# Predictions of a model fitted to DFT for materials that may not exist (not first-principles results)

Ba6PtRu2O12Br2 in P-3m1; ML-hybrid DFT (HSE06); high-frequency relative permittivity 3.89
orthorhombic Na4Ni(P2O7)Cl2 in Imma; ML-hybrid DFT (HSE06); high-frequency relative permittivity 2.43
monoclinic Na2Y2B2TeO10 in P21/c; ML-hybrid DFT (HSE06); high-frequency relative permittivity 3.01
monoclinic K5BaH7 (potassium barium hydride) in C2/m; ML-hybrid DFT (HSE06); high-frequency relative permittivity 2.71
monoclinic Ca2BeGeSiO7 in P21; ML-hybrid DFT (HSE06); high-frequency relative permittivity 2.89
monoclinic SrZr(PO4)2 in C2/m; ML-hybrid DFT (HSE06); high-frequency relative permittivity 2.78
MgCd3O4 in Cmmm; ML-DFT (r2SCAN); high-frequency relative permittivity 5.02
Ba2Ru3O8 in C2/m; ML-hybrid DFT (HSE06); high-frequency relative permittivity 5.31
MgBe2WN4 in I-42m; ML-DFT (r2SCAN); high-frequency dielectric constant ε∞ (r2SCAN) 5.50
orthorhombic Al8SnO14 (aluminum tin oxide) in Pmc21; ML-DFT (r2SCAN); high-frequency relative permittivity 2.82
hexagonal WFe2S6 (tungsten iron sulfide) in P-6m2; ML-r2SCAN and r2SCAN+rVV10; high-frequency relative permittivity 14.8
hexagonal FeRhO3 (iron rhodium oxide) in P63/mmc; ML-hybrid DFT (HSE06); high-frequency relative permittivity 7.17
trigonal LaThNbO6 (lanthanum thorium niobium oxide) in P312; ML-PBE0; high-frequency relative permittivity 4.13
orthorhombic SrCaScAlO5 in Cmc21; ML-hybrid DFT (HSE06); high-frequency relative permittivity 3.35
trigonal Mg2GaSbTe2 in P3m1; ML-r2SCAN and r2SCAN+rVV10; high-frequency relative permittivity 7.81
orthorhombic Ba3SeS2 in Immm; ML-hybrid DFT (HSE06); high-frequency relative permittivity 4.43